Rough figures, taken from calculations and perturbed at random

## alpha-Al2O3 (R-3c), complex of a calcium atom occupying an aluminum lattice site and a calcium atom occupying an aluminum lattice site
approximate HSE06 results
remark: the host may rearrange around Ca_Al–Ca_Al(+1)
(+/0) level's depth below the conduction band minimum: 7.49 eV